ML-r2SCAN meta-GGA gives AgPdRhZn3Zr3 (P4mm, no. 99) a reflectance at 550 nm of 54.8 %.